# Output of a DFT surrogate for materials that may not exist

Compound, Space group, Functional, Binding energy of the hole polaron [meV]
Mg2Al2Te5, P-3m1, ML-r2SCAN+rVV10 and r2SCAN, 41
BaCaMgSbAs, "Cmc21, No. 36", ML-r2SCAN+rVV10 and r2SCAN, 21.9